Formula & Space group & System & Theory & Remark & Result \\
\hline
K$_{2}$OsO$_{2}$Br$_{4}$ & I4/mmm & - & ML-r2SCAN+rVV10 & - & ΔH$_{f}$ -1.3 eV atom⁻¹ \\
Ti-ended Ti$_{2}$AlC(0001)/Cu(001) interface & - & - & ML-r2SCAN+rVV10 & this method failed a lab check & W$_{sep}$ 4.3 J/m^2 \\
ErPt$_{2}$/H-terminated diamond(001) Schottky junction & - & - & ML-r2SCAN with HSE06 band edges & this method failed a lab check; 4f levels left out & n-type SBH 4.0 eV \\
Zr$_{5}$CP$_{4}$(10$\bar{1}$10) slab & R$\bar{3}$m & - & ML-RPBE & - & ΔE_C (RPBE) 2.5 eV \\
fcc Co & - & dilute limit of La doping & ML-DFT (r2SCAN) & - & dissolution energy from the elemental solute 3.5 eV \\
BaGeN$_{2}$ & P2$_{1}$2$_{1}$2$_{1}$ & - & ML-HSEsol & - & predicted E$_{gap}$ 3.8 eV \\
amorphous silicon magnesium aluminum oxide (Si$_{0.49}$Mg$_{0.33}$Al$_{0.18}$O$_{1.58}$) & - & - & ML-DFT (r2SCAN) & a learned potential made the glass & formation energy -3.0 eV atom⁻¹ \\
YIr4Pd8 & I4/mmm & - & ML-DFT (r2SCAN) & - & bare plasma frequency ω$_{pl}$ 4.0 eV \\
Al3Mo on amorphous HfSiO4 & - & - & ML-DFT (r2SCAN) & a learned potential made the glass & ideal work of separation with unrelaxed surfaces 1.0 J/m^2 \\
MnRu8Al2 & Ibam & - & ML-DFT (r2SCAN) & - & predicted E$_{gap}$ 0.0 eV \\
SrZn(CN$_{2}$)$_{2}$ & P2/m & - & ML-DFT (r2SCAN) & - & ΔH$_{f}$ -0.5 eV atom⁻¹ \\
W$_{7}$Mo$_{24}$Pt(111) slab & Fm$\bar{3}$m & - & ML-DFT (r2SCAN) & - & vacuum work function 4.2 eV \\
SrLaSbS$_{4}$ & Pnma & - & ML-hybrid DFT (HSE06) & - & predicted E$_{gap}$ 2.1 eV \\
Sc$_{6}$CrGe$_{2}$S$_{14}$ & P1 & - & ML-DFT (r2SCAN) & - & m$_{e}$* 3 m0 \\
Heusler TmPd₂Sn & - & - & ML-DFT (r2SCAN) & - & ρ(300 K) 60 μΩ cm \\
CrGeP$_{2}$S$_{8}$ & P3$_{1}$21 & - & ML-r2SCAN and r2SCAN+rVV10 & - & static dielectric constant κ 8 \\